{"formula": "Ga(SH)S", "sg": "Pca2_1, #29", "case": "at T = 300 K", "xc": "ML-r2SCAN+rVV10", "κ_lat without phonon-isotope scattering [W/m-K]": 4.3}